Surrogate-model predictions

1. HfZrO4 (space group Pc), nearest-neighbor pair of a Fe interstitial and Ta in place of one Hf atom, an ordered alloy: ML-predicted HSE06 (remark: shallow levels aren't counted) transition level above valence band (+5/+4) 0.92 eV
2. diamond cubic Si (space group Fd-3m), vanadium (V, which isn't a vacancy) on Si's site next to interstitial Fe: surrogate HSE06 (remark: shallow levels aren't counted) (+1/0) CTL above the VBM 0.66 eV
3. alpha-quartz GeO2, Te_O substitutional defect and Ga substituting for Ge on neighbouring sites: surrogate HSE06 (remark: shallow levels aren't counted) transition level above valence band (0/-1) 3.06 eV
4. CaF2 (space group Fm-3m), Si on the Ca site beside O substituting for F: estimated HSE06 (remark: shallow levels aren't counted) -1/-3 level relative to the VBM 9.02 eV